Surrogate-model predictions

Compound, Theory, Remark, Work of separation W_sep [J/m2]
P4/mmm FePt(101) on Pnma SrCaSn(100), estimated r2SCAN+rVV10, this method failed a lab check: work of separation, 1.3
TmIn3(111)/MoP(10-11), estimated r2SCAN+rVV10, -, 2.7
CoAl(110) on top of SrMoO4(112) (scheelite type), estimated r2SCAN+rVV10, this method failed a lab check: a work of adhesion's change between two substrates, 0.9
RuAl(100)/CuAu(110), estimated r2SCAN+rVV10, -, 3.6
HgIn(01-12)/TaMoN(001), estimated r2SCAN+rVV10, -, 1.3
TbZn(110)/Sc2C(0001), estimated r2SCAN+rVV10, -, 2.2
TiH2(101)/ZrB12(100), estimated r2SCAN+rVV10, -, 2.7
Cu2SnTe3(010)/LuRh2(110), estimated r2SCAN+rVV10, -, 2